Estimated by a model fitted to DFT

Task: estimate the surrogate r2SCAN+rVV10 result for orthorhombic NiGe(101) on trigonal Sc2C(01-11).
Answer: work per unit area to separate the interface into two free surfaces 2.94 J/m^2

Q: What does surrogate r2SCAN+rVV10 give for scheelite-type CaZnF4(101) on hexagonal WS2(0001)?
A: The work per unit area to separate the interface into two free surfaces is 0.29 J/m^2.

Q: What does surrogate r2SCAN+rVV10 give for cubic TiC(100) on NaCl-type InTe(110)?
A: The work per unit area to separate the interface into two free surfaces is 0.74 J/m^2.

Q: What does surrogate r2SCAN+rVV10 give for trigonal ZrTe2(0001) on tetragonal Hf3Te2(001)?
A: The work per unit area to separate the interface into two free surfaces is 0.33 J/m^2.

Q: What does surrogate r2SCAN+rVV10 give for hexagonal PdTe(10-11) on ζ-Fe2N-type W2C(010)?
A: The work per unit area to separate the interface into two free surfaces is 2.84 J/m^2.

Q: What does surrogate r2SCAN+rVV10 give for orthorhombic Fe3C(010) on B32 LiGa(111)?
A: The work per unit area to separate the interface into two free surfaces is 2.24 J/m^2.

Q: What does surrogate r2SCAN+rVV10 give for Pb(111) on zircon-structured HfSiO4(101) (remark: this method failed a lab check: a work of adhesion's change between two substrates)?
A: The reversible work per unit area to separate the interface into two free surfaces is 0.71 J/m^2.

Q: What does surrogate r2SCAN+rVV10 give for cubic C(111) on t-ZrO2(100)?
A: The work per unit area to separate the interface into two free surfaces is 0.55 J/m^2.